Machine-learning estimates, not calculations

- Pnma PdSi(101) on R-3m KErS2(0001): ML-r²SCAN+rVV10 (remark: this method failed a lab check: work of separation) W_sep 0.37 J/m²
- C2/c BiO2(100) on I-42m Cu2CdSnTe4(101): ML-r²SCAN+rVV10 W_sep 0.58 J/m²
- rhombohedral Ti2O3(01-12) grown on palmierite-type Sr3V2O8(01-12): ML-r²SCAN+rVV10 (remark: this method failed a lab check: work of separation) W_sep 1.06 J/m²
- tetragonal Mo5Si3(100) grown on tetragonal PtS(101): ML-r²SCAN+rVV10 (remark: this method failed a lab check: work of separation) W_sep 2.62 J/m²